At the ML-r2SCAN+rVV10 level, amorphous La0.49Hf0.36Ti0.15O1.755 (remark: a learned potential made the glass) shows a formation energy per atom (E_form) of -3.7 eV atom⁻¹.
At the ML-r2SCAN level, Al3Na3O12Te2 (#3) (temperature: 300 K) shows a κL (isotopically pure) of 5 W m-1 K-1.
According to ML-r2SCAN+rVV10, AlBiPtS4 (#4) has an average electron effective mass of 0.6 m0.
At the ML-r2SCAN level, Na3PS4 (#62) shows an average lattice thermal conductivity κL at 300 K without isotope scattering (Boltzmann transport equation, r2SCAN) of 0.7 W m-1 K-1.
At the ML model of a learned potential level, amorphous Mg0.7In0.2Sc0.1O1.15 shows a density of 3.6 g/cm3.
At the ML model of a dielectric-dependent hybrid + SOC level, a SrHfO3/NaSbO3 heterostructure on a (001) SrSnO3 substrate (remark: this method failed a lab check) shows a conduction band step from SrHfO3 to NaSbO3 of -3.7 eV.
At the ML-r2SCAN level, Au8Co9Hf3La (#216) shows an enthalpy of formation of -0.2 eV atom⁻¹.
According to ML-r2SCAN+U, Ni16O32Si7Zr (#215) has a rigidity modulus of 97 GPa.
According to ML-HSE06, CoO3Sr (#15) has an estimated band gap Eg of 2.7 eV.
According to ML-r2SCAN, amorphous Si67H17N11B5 at 2.071 g/cm³ (remark: a learned potential made the glass) has a static dielectric constant ε0 of 13.
According to ML-r2SCAN with HSE06 band edges, the Gd5Si3/6H-SiC(000-1) interface (remark: this method failed a lab check; 4f levels left out) has an n-type SBH of 2.0 eV.
According to ML-r2SCAN, Ga2Mg2O5 (001) (#2) has an E_surf of 0.8 J m⁻².
At the ML-r2SCAN+rVV10 level, the (112) surface of CaAuIn (Pnma) shows an E_surf of 1.0 J m⁻².
At the ML-HSE06 + SOC level, an InxAl1−xSb (x = 0.5)/InxAl1−xAs (x = 0.8125) heterostructure on a (001) GaSb substrate (remark: this method failed a lab check) shows a valence band step from In0.8125Al0.1875As to In0.5Al0.5Sb of 0.6 eV.
At the ML-r2SCAN level, Y2Rh (Pnma) shows an estimated band gap Eg of 0.0 eV.
At the ML-r2SCAN+rVV10 level, amorphous Ge0.27Te0.37Se0.36 (remark: a learned potential made the glass) shows a density of 4.8 g/cm3.
At the ML-r2SCAN level, the (10-14) surface of W7Ta (R-3m) shows an E_surf of 3.7 J m⁻².
According to ML-r2SCAN, SnV8 (0001) (#148) has an E_surf of 2.2 J m⁻².
According to ML-r2SCAN, zircon-type O4PTm (310) has an E_surf of 1.0 J m⁻².
At the ML-PBEsol level, Ni5Sc4Y (110) (#123) shows a work function φ of 3.6 eV.
According to ML-r2SCAN, the ScSe/ZnO(10-10) interface has a specific interfacial energy of -3.2 J m⁻².
According to ML-r2SCAN, U2Zr2MoN3 (R-3m) has an estimated band gap Eg of 0.0 eV.
According to ML-r2SCAN, PrY3S6 (P21/m) has a compression modulus of 77 GPa.
According to ML-r2SCAN, Ni2Sc2Sn (#127) has an orientation-averaged linear expansion coefficient α(300 K) of 13 ×10⁻⁶ K⁻¹.
At the ML-r2SCAN level, CaN4Y4 (#10) shows a rigidity modulus of 72 GPa.
At the ML-HSE06 + SOC level, a Si1−xGex (x = 0.96875)/InxGa1−xP (x = 0.5) heterostructure on a (001) Si substrate (remark: this method failed a lab check) shows a conduction band step from Si0.03125Ge0.96875 to In0.5Ga0.5P of 0.0 eV.
At the ML-r2SCAN level, CoInRhTi (110) (#216) shows an E_surf of 1.8 J m⁻².
According to ML-HSE06, CaCuF6 (#148) has an estimated band gap Eg of 2.0 eV.
According to ML-r2SCAN+rVV10 with HSE06 band edges, 1L-phosphorene supported on Ga(010) (remark: this method failed a lab check) has an n-type SBH of 0.6 eV.
At the ML-r2SCAN level, N2SiZn (#33) (temperature: 300 K) shows a κL (isotopically pure) of 56 W m-1 K-1.
At the ML-r2SCAN+rVV10 level, 1L-InSe supported on VTe2 shows a work of adhesion W_adh for rigid separation of 0.2 J m⁻².
At the ML-r2SCAN+rVV10 level, two-layer VTe4I (remark: this method failed a lab check) shows an ideal work of separation of 0.29 J m⁻².